Estimates, from a fitted model

# ML-estimated cell parameter c [Å]; ML-estimated bulk modulus [GPa]
NaNiI3 (R-3) = 16.44, 16.2
Si2Bi4S3O7 (I41/amd) = 10.20, 70
LuFe0.84Ni1.16Si2 (I4/mmm) = 10.44, 148
Pr5O2Si5 (P4/ncc) = 8.33, 97
Ta3CrO6 (P6322) = 10.42, 200
FNPt (R-3m) = 9.54, 65
Na5CrSb2O8F2 (P3) = 8.15, 76
YH4Br4N (P42/mbc) = 8.08, 16.8
KYbS1.5O0.5 (R-3m) = 23.35, 56
Cs5NbC8N8 (I-4) = 9.92, 15.1
Sr5As5O14 (P-3m1) = 8.12, 59
Cs0.7Rb1.3SnCu3F12 (R-3m) = 15.80, 32.5
Cu3Sn4Ni8 (P63mc) = 5.38, 154
La0.8Sr0.2 (P63/mmc) = 13.04, 21.8
Sr3Ta2CuSe9 (P-3m1) = 9.08, 45.5
Ni0.97PRuAu0.03 (P-62m) = 3.362, 221
Sr2MnSe2N6O (P-421m) = 6.79, 41.1
Cs3Bi1.98Sb0.02Br9 (P-3m1) = 10.27, 12.3
Sr2CuTe0.82W0.18O6 (I4/m) = 8.19, 130
Co5PGa2 (I4/mcm) = 8.87, 177
Al3B4Pt9 (P-62c) = 5.74, 224